Estimated by a model fitted to DFT

cubic HfN(100)/hexagonal MoTe2(0001) interface
functional: ML-predicted r2SCAN+rVV10
remark: this method failed a lab check: work of separation
W_sep: 1.18 J/m^2

cubic LaH2(111)/orthorhombic Fe3C(110) interface
functional: ML-predicted r2SCAN+rVV10
W_sep: 1.81 J/m^2

cubic Cu(100)/rhombohedral SrSn2As2(0001) interface
functional: ML-predicted r2SCAN+rVV10
W_sep: 1.33 J/m^2

Ti(0001) on BeO(11−20) (wurtzite structure)
functional: ML-predicted r2SCAN+rVV10
remark: this method failed a lab check: a work of adhesion's change between two substrates
W_sep: 1.91 J/m^2

Y(0001) bonded to MgB-terminated MgB2(10−14) (aluminium diboride type)
functional: ML-predicted r2SCAN+rVV10
remark: this method has passed no lab check, and failed one on pairs that react
W_sep: 2.87 J/m^2

Fm-3m CaO(100) on P2/c YTaO4(11-1)
functional: ML-predicted r2SCAN+rVV10
W_sep: 1.14 J/m^2

Immm Ti3B4(001) on I41/amd YPO4(110)
functional: ML-predicted r2SCAN+rVV10
remark: this method failed a lab check: work of separation
W_sep: 1.41 J/m^2

tetragonal CoPt(001)/hexagonal AuSn(0001) interface
functional: ML-predicted r2SCAN+rVV10
W_sep: 3.35 J/m^2

cubic ZrRu(110)/tetragonal SnO2(100) interface
functional: ML-predicted r2SCAN+rVV10
remark: this method failed a lab check: work of separation
W_sep: 4.44 J/m^2

I4/mcm Ta2Ni(101) on I41/amd NbBO4(110)
functional: ML-predicted r2SCAN+rVV10
remark: this method failed a lab check: work of separation
W_sep: 2.65 J/m^2

hexagonal Ti2AlC(0001)/orthorhombic BaI2(100) interface
functional: ML-predicted r2SCAN+rVV10
remark: this method failed a lab check: work of separation
W_sep: 1.07 J/m^2

trigonal Ge2Sb2Te5(0001)/rhombohedral BiI3(01-12) interface
functional: ML-predicted r2SCAN+rVV10
W_sep: 0.21 J/m^2